Estimates for ideal, clean interfaces

According to ML-estimated r2SCAN+rVV10, LaRu$_2$ (100) deposited on PaAs$_2$ (001) has a W$_{sep}$ of 3.2 J/m^2.

At the ML-estimated r2SCAN+rVV10 level, Pd$_3$Te$_2$ (010) deposited on V$_2$AlC (0001) shows a W$_{sep}$ of 3.5 J/m^2.

According to ML-estimated r2SCAN+rVV10, P4/mmm NbRu(111) on C2/m As2Te3(001) (remark: this method failed a lab check: work of separation) has a W$_{sep}$ of 3 J/m^2.

At the ML-estimated r2SCAN+rVV10 level, P42/mnm ZnF2(110) on I4/mmm OsAl2(001) shows a W$_{sep}$ of 1.5 J/m^2.

According to ML-estimated r2SCAN+rVV10, AlB$_2$ (10$\bar{1}$1) deposited on SrAg$_5$ (10$\bar{1}$0) has a W$_{sep}$ of 1.7 J/m^2.

At the ML-estimated r2SCAN+rVV10 level, Ta(110) on SiO2(0001) (quartz structure) (remark: this method failed a lab check: a work of adhesion's change between two substrates) shows a W$_{sep}$ of 0.2 J/m^2.

According to ML-estimated r2SCAN+rVV10, FePt (001) deposited on Co$_2$Al$_9$ (011) has a W$_{sep}$ of 4.4 J/m^2.

At the ML-estimated r2SCAN+rVV10 level, Lu (10$\bar{1}$0) deposited on CuAlSe$_2$ (103) (remark: this method failed a lab check: work of separation) shows a W$_{sep}$ of 2.4 J/m^2.

According to ML-estimated r2SCAN+rVV10, PdCoO$_2$ (01$\bar{1}$2) deposited on ZrH$_2$ (101) has a W$_{sep}$ of 2.7 J/m^2.

At the ML-estimated r2SCAN+rVV10 level, P4/mmm CuAu(110) on Fm-3m Rb2Te(111) (remark: this method failed a lab check: work of separation) shows a W$_{sep}$ of 0.6 J/m^2.

At the ML-estimated r2SCAN+rVV10 level, Ta$_2$C (0001) deposited on Sr$_3$Ti$_2$O$_7$ (001) (remark: this method failed a lab check: work of separation) shows a W$_{sep}$ of 1.3 J/m^2.

At the ML-estimated r2SCAN+rVV10 level, Sn (110) deposited on LaPb$_3$ (110) shows a W$_{sep}$ of 1.3 J/m^2.

At the ML-estimated r2SCAN+rVV10 level, Ti$_3$InN (100) deposited on Mo$_2$N (001) shows a W$_{sep}$ of 5.2 J/m^2.

According to ML-estimated r2SCAN+rVV10, P4/nmm SnO(001) on P42/nmc HfO2(001) has a W$_{sep}$ of 0.3 J/m^2.

At the ML-estimated r2SCAN+rVV10 level, Pm-3m ZrIr3(111) on Pm-3m CuAu3(100) shows a W$_{sep}$ of 3.6 J/m^2.

According to ML-estimated r2SCAN+rVV10, TmAu (110) deposited on LaYO$_3$ (100) (remark: this method failed a lab check: work of separation) has a W$_{sep}$ of 1.8 J/m^2.

According to ML-estimated r2SCAN+rVV10, Fm-3m Ni(100) on Pnna BiNbO4(010) (remark: this method failed a lab check: work of separation) has a W$_{sep}$ of 0.7 J/m^2.

According to ML-estimated r2SCAN+rVV10, CoSi (110) deposited on TmIn$_3$ (110) has a W$_{sep}$ of 2.7 J/m^2.

According to ML-estimated r2SCAN+rVV10, Ir (100) deposited on SiO$_2$ (001) [P4$_1$2$_1$2] (remark: this method failed a lab check: work of separation) has a W$_{sep}$ of 2 J/m^2.

According to ML-estimated r2SCAN+rVV10, Pm-3m LuMg(111) on Fm-3m NiSi2(111) has a W$_{sep}$ of 2.8 J/m^2.

According to ML-estimated r2SCAN+rVV10, Dy (0001) deposited on W$_2$C (010) has a W$_{sep}$ of 4.3 J/m^2.

At the ML-estimated r2SCAN+rVV10 level, Pm-3m SrMg(110) on Cmcm NaAlF4(010) (remark: this method failed a lab check: work of separation) shows a W$_{sep}$ of 0.3 J/m^2.

At the ML-estimated r2SCAN+rVV10 level, SrMg (111) deposited on Al (111) shows a W$_{sep}$ of 1.5 J/m^2.

At the ML-estimated r2SCAN+rVV10 level, BaAg$_5$ (11$\bar{2}$1) deposited on Si$_2$N$_2$O (110) (remark: this method failed a lab check: work of separation) shows a W$_{sep}$ of 1.8 J/m^2.

At the ML-estimated r2SCAN+rVV10 level, Fm-3m Pd(111) on Fd-3m MgAl2O4(100) (remark: this method failed a lab check: work of separation) shows a W$_{sep}$ of 1.4 J/m^2.

According to ML-estimated r2SCAN+rVV10, RuS$_2$ (100) deposited on Cs$_2$TeBr$_6$ (100) has a W$_{sep}$ of 0.3 J/m^2.

At the ML-estimated r2SCAN+rVV10 level, Pnma NiSi(111) on P63/mmc Be(0001) shows a W$_{sep}$ of 3.2 J/m^2.

According to ML-estimated r2SCAN+rVV10, TiB$_2$ (0001) deposited on NdB$_6$ (111) has a W$_{sep}$ of 4.3 J/m^2.

According to ML-estimated r2SCAN+rVV10, MgSe (100) deposited on ZnSe (110) has a W$_{sep}$ of 0.6 J/m^2.

According to ML-estimated r2SCAN+rVV10, P21/c Pt5Se4(001) on P41212 Ti5Si4(101) has a W$_{sep}$ of 2.6 J/m^2.

According to ML-estimated r2SCAN+rVV10, Sr (111)/ThO$_2$ (110) (remark: this method failed a lab check: a work of adhesion's change between two substrates) has a W$_{sep}$ of 0.9 J/m^2.

At the ML-estimated r2SCAN+rVV10 level, Im-3m Cs(110) on P63/mmc PtSn(10-11) shows a W$_{sep}$ of 1.2 J/m^2.